Surrogate-model predictions

Within estimated HSE06 hybrid DFT, Nb on Hf's site next to interstitial C in monoclinic HfO2 (P21/c) is found to have an E<sub>bind</sub> (positive if bound) for Nb<sub>Hf</sub><sup>+</sup> + C<sub>i</sub><sup>2-</sup> -> (Nb<sub>Hf</sub>–C<sub>i</sub>)<sup>-</sup> of 1.5 eV.
A Zr<sub>C</sub>-Be<sub>Si</sub> pair in 4H-silicon carbide was studied in ML-HSE06 hybrid DFT (remark: shallow levels aren't counted), where its transition level ε(0/-) measured from the VBM equals 1.83 eV.
A N<sub>i</sub>-C<sub>i</sub> pair in gallium nitride was studied in ML-estimated HSE06 hybrid DFT (remark: shallow levels aren't counted), where its transition level ε(3+/2+) measured from the VBM equals 0.11 eV.
Within surrogate HSE06 hybrid DFT, a Cu<sub>i</sub>-Cd<sub>Al</sub> pair in alpha-alumina (remark: shallow levels aren't counted) is found to have a transition level ε(+/0) measured from the VBM of 3.16 eV.
A N<sub>O</sub>-Cu<sub>Zr</sub> pair in baddeleyite (zirconia) was studied in ML-predicted HSE06 hybrid DFT (remark: shallow levels aren't counted), where its transition level ε(5+/4+) measured from the VBM equals 0.32 eV.